Machine-learning estimates, not calculations

When fcc Rh(100) covered by cubic CoSi2(111) is calculated with ML-predicted r2SCAN+rVV10, the work of separation is 4.7 J/m².
We ran ML-predicted r2SCAN+rVV10 on Fd-3m NdPt2(111) on R-3 NaBiO3(0001) (remark: this method failed a lab check: work of separation) and found that its work of separation is 3.7 J/m².
We ran ML-predicted r2SCAN+rVV10 on ferroelectric orthorhombic ZrO2(100) covered by rhombohedral KLaO2(10-14) and found that its work of separation is 1.3 J/m².
We ran ML-predicted r2SCAN+rVV10 on orthorhombic RbO(011) covered by hexagonal LaZn5(10-10) (remark: this method failed a lab check: work of separation) and found that its work of separation is 0.5 J/m².
We ran ML-predicted r2SCAN+rVV10 on Pm-3n Nb3Au(111) on P42/mnm MoO2(100) and found that its work of separation is 3.1 J/m².
We ran ML-predicted r2SCAN+rVV10 on hexagonal LaCu2(10-11) covered by cubic Ir(110) and found that its work of separation is 4.3 J/m².
We ran ML-predicted r2SCAN+rVV10 on Imm2 SrSi6N8(100) on Pnnm OsSb2(101) and found that its work of separation is 1.8 J/m².
We ran ML-predicted r2SCAN+rVV10 on P63/mmc Hf(10-11) on Pm-3m LaPb3(100) and found that its work of separation is 2.4 J/m².